Neural-network predictions (not simulated directly):

Na4CaMg7Tc4N16 [P-1, #2] | ML-r2SCAN meta-GGA | κ_L (avg., isotopically pure, 300 K, r2SCAN-BTE) 3.9 W/m·K
RuIrZnSn [F-43m, #216] | ML-DFT (PBEsol) | shear modulus G 95 GPa
Ti2V5Re4 [C2/m] | ML-r2SCAN meta-GGA | predicted band gap 0.00 eV
Bi4Se4 [P2_1/c, #14], (2 1 0) surface plane | ML-r²SCAN+rVV10 | E_surf 0.34 J/m^2
Na2Mn2S3 [C2/c, #15] | ML-HSE06 hybrid DFT | electronic part of the relative permittivity (ε_el) 4.31
In4Al4SbAs7 [P2, #3], Na interstitial (Na_i) | an ML model of the study of a defect (r²SCAN+rVV10, against HSE06's band edges) (remark: further charges may be stable) | ΔH_f of the defect at E_F = E_VBM + E_g/2 in its most favorable growth limit 0.87 eV
amorphous Si57Al24La10Y9 oxynitride with 6% N | an ML model of a learned potential | mass density 3.14 g/cc
gold [R-3m, #166], V at infinite dilution | ML-r²SCAN+rVV10 | heat of solution with respect to the pure elemental solute -0.11 eV
Cr3AuMg4 [I4/mmm, #139] | ML-r2SCAN meta-GGA | electrical resistivity at 300 K 24.3 μΩ cm
SrLa2NiTe5 [Pmmm, #47], V_La migration, ion charge: 1, path: the easiest | ML-HSE06 on a learned potential's paths | migration energy barrier 1.27 eV
cadmium sulfide (000-1)/lutetium interface | ML-r2SCAN meta-GGA | areal energy density of the interface -4.25 J/m^2
β-Ga1.75In0.25O3–β-AlGaO3 heterointerface grown on β-Al0.25Ga1.75O3(001) | an ML model of a dielectric-dependent hybrid with spin–orbit coupling (remark: this method failed a lab check) | conduction band offset ΔE_c (positive if lower in β-In0.25Ga1.75O3) 1.11 eV
stannous iodide [P-3m1, #164], (01-12) surface plane, from the bulk band edges | ML-r²SCAN+rVV10 | IP 5.67 eV
cubic gallium arsenide (110) grown on trigonal hafnium disulfide (0001) | ML-r²SCAN+rVV10 with HSE06 band edges | valence band offset ΔE_v (positive if lower in HfS2) 1.46 eV
TlYAg2Se4 [I4mm, #107] | ML-r²SCAN+rVV10 | bulk modulus B 59 GPa
LiNa2SnCl6 [C2/m, #12] | ML-r²SCAN+U+rVV10 | average electron effective mass 3.7 m_e